Estimated by a model fitted to DFT

Ba (110) bonded to B-terminated ZrB2 (0001) | estimated r2SCAN+rVV10 (remark: this method has passed no lab check, and failed one on pairs that react) | work of separation: 3.19 J m-2
P63/mmc K3Bi (10-10) with a P63/mmc Ti2InN (0001) overlayer | estimated r2SCAN+rVV10 (remark: this method failed a lab check: work of separation) | work of separation: 1.08 J m-2
Pm-3m KZnF3 (110) with a P6/mmm AlB2 (10-11) overlayer | estimated r2SCAN+rVV10 (remark: this method failed a lab check: work of separation) | work of separation: 1.18 J m-2
Im-3m V(100) on P63mc MoN(10-11) | estimated r2SCAN+rVV10 | work of separation: 4.95 J m-2